Crystal & Symmetry & Theory & Elastic shear modulus [GPa] \\
\hline
O6 Pt1 Rb1 Te1 & No. 149 & ML-r²SCAN & 25.6 \\